A machine-learned model estimated all of the following values to approximate the stated functional; they are not calculations or measurements. Some random noise has been added.

For an interstitial Ru atom at the interface of TaCr2 on Ge(001) (remark: an idealized interface), the ML-r2SCAN energy of segregation (dopant at the optimal interface site minus dopant in the semiconductor) is -2.6 eV.
Result for the F_i defect at the buried interface of CaSi (CrB type)-covered Ge(001) (remark: an idealized interface), ML-r2SCAN level, segregation energy (final minus initial energy as the dopant leaves the semiconductor interior for the best interface site): -2.3 eV.
In the ML-r2SCAN description of a single Ta interstitial at the Si(111) face beneath a layer of ZrGe (FeB type) (remark: an idealized interface), the segregation energy per dopant atom is about -2.1 eV.
For a single S atom replacing Si placed at the amorphous Al2Hf2O7-on-Si(001) interface (remark: an idealized interface; a learned potential made the glass), the ML-r2SCAN segregation energy per atom (most stable interface position minus a position inside the semiconductor) is -1.10 eV.
ML-r2SCAN segregation energy per dopant atom for an interstitial Pd atom placed at the In-on-Ge(111) interface (remark: an idealized interface): -2.0 eV.
In this work, the segregation energy per atom (most stable interface position minus a position inside the semiconductor) for substitutional Ge on the Si site at the Si(111) face beneath a layer of Au (remark: an idealized interface) at the ML-r2SCAN level is about -0.08 eV.
Method: ML-r2SCAN; property: interface segregation energy (referenced to the dopant inside the semiconductor, negative if the best interface site attracts it); structure: the Sc interstitial at the interface of Pt3In on Si(110) (remark: an idealized interface); value: -2.7 eV.
As for F at an interstitial site where Nb3Ga meets Si(111) (remark: an idealized interface), the segregation energy per atom (most stable interface position minus a position inside the semiconductor) with ML-r2SCAN comes out at -1.2 eV.
Method: ML-r2SCAN; property: bulk-to-interface segregation energy; structure: a substitutional Se atom at the boundary between Si(110) and a film of PdSi (MnP type) (remark: an idealized interface); value: -1.7 eV.
ML-r2SCAN interface segregation energy for the Ti2Pd/Ge(111) interface with P at a site normally held by Ge (remark: an idealized interface): about -1.81 eV.
For the segregation energy (energy change on moving the dopant from inside the semiconductor to its most stable interface site) for a substitutional Sb atom at the junction of Yb and SiGe(110) (remark: an idealized interface), the ML-r2SCAN value is -2.0 eV.
With the ML-r2SCAN functional, the bulk-to-interface transfer energy (dopant energy at the best interface site minus that in the semiconductor) for the Ag_i defect at the Ge(001) face beneath a layer of amorphous HfO2 (remark: an idealized interface; a learned potential made the glass) works out to -1.49 eV.
In the ML-r2SCAN description of one Al atom in an interstitial position at the buried interface of ScCu-covered Si(001) (remark: an idealized interface), the interface segregation energy (lowest-energy interface site minus semiconductor bulk site) is -2.30 eV.
Method: ML-r2SCAN; property: dopant segregation energy (positive if the dopant prefers the semiconductor interior to every interface site); structure: Sn at a site normally held by Si at the boundary between SiGe(001) and a film of Ti5Si3 (remark: an idealized interface); value: about -0.4 eV.
